Neural-network predictions for real and hypothetical materials (not simulated directly)

| compound | method | remark | energy of formation per atom [eV/atom] |
|---|---|---|---|
| melt-quenched amorphous S₀.₄₂Te₀.₄₂Ge₀.₀₈Se₀.₀₈ | ML-r2SCAN+D3 | a learned potential made the glass | 0.02 |